Estimates for ideal, clean interfaces

When matlockite-structured LaOBr (001) covered by Na (110) is calculated with surrogate r²SCAN+rVV10 (remark: this method failed a lab check: a work of adhesion's change between two substrates), the ideal work of separation (W$_{sep}$) is 0.28 J/m^2.
When cubic SrTl (111) on cubic K$_2$Te (111) is calculated with surrogate r²SCAN+rVV10 (remark: this method failed a lab check: work of separation), the separation work is 0.65 J/m^2.
When Im-3m V(100) on Fm-3m LaMg3(100) is calculated with surrogate r²SCAN+rVV10, the separation work is 2.18 J/m^2.
When Ti-terminated 211 MAX-structured Ti$_2$AlN (0001) covered by Sc (0001) is calculated with surrogate r²SCAN+rVV10 (remark: this method has passed no lab check, and failed one on pairs that react), the ideal work of separation (W$_{sep}$) is 3.6 J/m^2.
We ran surrogate r²SCAN+rVV10 on tetragonal Hf$_3$Ge (100) on cubic RuAl (110) and found that its separation work is 3.98 J/m^2.
When Cmc21 Cs2Se3(010) on C2/c NdB3O6(10-1) is calculated with surrogate r²SCAN+rVV10, the separation work is 0.55 J/m^2.
We ran surrogate r²SCAN+rVV10 on rhombohedral Ni$_3$Se$_2$ (01-12) on hexagonal BN (0001) (remark: this method failed a lab check: work of separation) and found that its separation work is 0.25 J/m^2.
When hexagonal Be (0001) on cubic Mg$_2$Ge (111) is calculated with surrogate r²SCAN+rVV10 (remark: this method failed a lab check: work of separation), the separation work is 1.14 J/m^2.